KMgF$_3$(110) (Pm$\bar{3}$m)/ZnTe(110) (F$\bar{4}$3m) was studied in ML-r2SCAN+rVV10 with HSE06 band edges, where its valence band offset E$_v$(KMgF$_3$) − E$_v$(ZnTe) equals -5.85 eV.